Calculated results with some random noise added

* monoclinic HfO2 (space group P21/c), Si on Hf's site next to interstitial N: approximate DFT-HSE06 (remark: the host may rearrange around Si_Hf–N_i(-3); N_i(-3) can rearrange into a lower defect; the host may rearrange around N_i(-3); N_i can rearrange into a lower defect) binding energy Eb (positive if bound) for (Si(Hf)–N(i))′′′ from Si(Hf)^× + N(i)′′′ 1.63 eV